{"compound": "RaLiCaP9", "space_group": "C2/m", "system": "evaluated at temperature T = 300 K", "method": "ML-r2SCAN meta-GGA", "median speed of heat-carrying phonons [km/s]": 2.27}
{"compound": "gallium antimonate", "space_group": "Pnc2", "system": "evaluated at temperature T = 300 K", "method": "ML-r2SCAN meta-GGA", "median speed of heat-carrying phonons [km/s]": 3.69}
{"compound": "Ca4As12P7", "space_group": "C2/m", "system": "evaluated at temperature T = 300 K", "method": "ML-r2SCAN meta-GGA", "median speed of heat-carrying phonons [km/s]": 2.01}
{"compound": "aluminum orthoniobate", "space_group": "C2/m", "system": "evaluated at temperature T = 300 K", "method": "ML-r2SCAN meta-GGA", "median speed of heat-carrying phonons [km/s]": 3.92}
{"compound": "TeAs2", "space_group": "Pna2_1", "system": "evaluated at temperature T = 300 K", "method": "ML-r2SCAN meta-GGA", "median speed of heat-carrying phonons [km/s]": 1.49}
{"compound": "CuAsO4", "space_group": "I4_1md", "system": "evaluated at temperature T = 300 K", "method": "ML-r2SCAN meta-GGA", "median speed of heat-carrying phonons [km/s]": 4.15}
{"compound": "ordered GeSe0.875Te0.125", "space_group": "P-1", "system": "evaluated at temperature T = 300 K", "method": "ML-r2SCAN+rVV10", "median speed of heat-carrying phonons [km/s]": 1.64}
{"compound": "YLu3Ga4Ag8Te16", "space_group": "I-42m", "system": "evaluated at temperature T = 300 K", "method": "ML-r2SCAN+rVV10", "median speed of heat-carrying phonons [km/s]": 1.208}
{"compound": "RbMnLa3S6", "space_group": "Amm2", "system": "evaluated at temperature T = 300 K", "method": "ML-r2SCAN meta-GGA", "median speed of heat-carrying phonons [km/s]": 2.15}
{"compound": "MgZnBeS3", "space_group": "Pmn21", "system": "at 300 K", "method": "ML-r2SCAN+rVV10", "median speed of heat-carrying phonons [km/s]": 3.16}
{"compound": "YB2O4Br", "space_group": "P-1", "system": "evaluated at temperature T = 300 K", "method": "ML-r2SCAN meta-GGA", "median speed of heat-carrying phonons [km/s]": 3.42}
{"compound": "CaMg5O6", "space_group": "C2/m", "system": "at 300 K", "method": "ML-r2SCAN meta-GGA", "median speed of heat-carrying phonons [km/s]": 5.46}
{"compound": "ScTiRuO6", "space_group": "P-31c", "system": "evaluated at temperature T = 300 K", "method": "ML-r2SCAN meta-GGA", "median speed of heat-carrying phonons [km/s]": 3.83}
{"compound": "InBS3", "space_group": "Cmc21", "system": "at 300 K", "method": "ML-r2SCAN+rVV10", "median speed of heat-carrying phonons [km/s]": 2.76}
{"compound": "NiVO4", "space_group": "Pnma", "system": "evaluated at temperature T = 300 K", "method": "ML-r2SCAN+U", "median speed of heat-carrying phonons [km/s]": 3.38}
{"compound": "EuIn3(BO3)4", "space_group": "C2", "system": "evaluated at temperature T = 300 K", "method": "ML-r2SCAN meta-GGA", "median speed of heat-carrying phonons [km/s]": 2.58}
{"compound": "PbVO3Br", "space_group": "Pnma", "system": "evaluated at temperature T = 300 K", "method": "ML-r2SCAN+rVV10", "median speed of heat-carrying phonons [km/s]": 2.04}
{"compound": "As2S3", "space_group": "P-3m1", "system": "at 300 K", "method": "ML-r2SCAN+rVV10", "median speed of heat-carrying phonons [km/s]": 2.81}
{"compound": "Rb2MnSnTe4", "space_group": "Fddd", "system": "at 300 K", "method": "ML-r2SCAN+rVV10", "median speed of heat-carrying phonons [km/s]": 1.147}
{"compound": "SmLuV2O8", "space_group": "R3m", "system": "evaluated at temperature T = 300 K", "method": "ML-r2SCAN meta-GGA", "median speed of heat-carrying phonons [km/s]": 2.61}
{"compound": "K3SnSi3O9F", "space_group": "C2/m", "system": "evaluated at temperature T = 300 K", "method": "ML-r2SCAN meta-GGA", "median speed of heat-carrying phonons [km/s]": 2.62}
{"compound": "Cs8TaMo3O16", "space_group": "P-1", "system": "evaluated at temperature T = 300 K", "method": "ML-r2SCAN+U", "median speed of heat-carrying phonons [km/s]": 1.35}
{"compound": "Cs4Li4CeTh3Se12", "space_group": "P-1", "system": "evaluated at temperature T = 300 K", "method": "ML-r2SCAN+rVV10", "median speed of heat-carrying phonons [km/s]": 1.47}
{"compound": "MgCdSi2As4", "space_group": "I-4", "system": "at 300 K", "method": "ML-r2SCAN meta-GGA", "median speed of heat-carrying phonons [km/s]": 2.47}
{"compound": "Zn35MnO36", "space_group": "P3m1", "system": "at 300 K", "method": "ML-r2SCAN+U", "median speed of heat-carrying phonons [km/s]": 2.70}
{"compound": "Tm2CdGeO6", "space_group": "I4_1/a", "system": "evaluated at temperature T = 300 K", "method": "ML-r2SCAN meta-GGA", "median speed of heat-carrying phonons [km/s]": 2.58}
{"compound": "MnSbSe2I", "space_group": "C2/m", "system": "at 300 K", "method": "ML-r2SCAN+rVV10", "median speed of heat-carrying phonons [km/s]": 1.67}
{"compound": "TiNbV2Ge2Cl6O6", "space_group": "P-1", "system": "evaluated at temperature T = 300 K", "method": "ML-r2SCAN meta-GGA", "median speed of heat-carrying phonons [km/s]": 2.36}
{"compound": "Ba17Sr3Te2O24", "space_group": "Cm", "system": "evaluated at temperature T = 300 K", "method": "ML-r2SCAN meta-GGA", "median speed of heat-carrying phonons [km/s]": 2.09}
{"compound": "RbCa3Y2Zn4Sb7", "space_group": "P-1", "system": "evaluated at temperature T = 300 K", "method": "ML-r2SCAN meta-GGA", "median speed of heat-carrying phonons [km/s]": 1.83}
{"compound": "GaCrSe3", "space_group": "Pnma", "system": "evaluated at temperature T = 300 K", "method": "ML-r2SCAN meta-GGA", "median speed of heat-carrying phonons [km/s]": 1.97}
{"compound": "BaRbO2", "space_group": "R-3m", "system": "evaluated at temperature T = 300 K", "method": "ML-r2SCAN meta-GGA", "median speed of heat-carrying phonons [km/s]": 2.08}